Crystal	Symmetry	Case	Method	Remark	Result
IrLa3Sr	C2/m	-	ML-DFT (r2SCAN)	-	estimated band gap E_g 0.00 eV
In16Cu5Rh3	P-3m1	(01-12) slab	an ML model of the study of adsorption in HSE06 (starting from r²SCAN's structures)	-	OH adsorption energy (HSE06) -0.08 eV
Pb2GaScYLaO8	Pna21	-	ML-rev-vdW-DF2	-	enthalpy of formation -2.66 eV atom⁻¹
amorphous Si0.6Al0.4O1.8 on monolayer MoS2	-	-	ML-r²SCAN with hybrid band edges	a learned potential made the glass; this method failed a lab check	conduction-band offset ΔE_c (insulator minus the semiconductor) 2.74 eV